Estimates for ideal, clean interfaces

1. CoPt(001) covered by SmRh(110): surrogate r2SCAN+rVV10 ideal work of separation 3.75 J/m2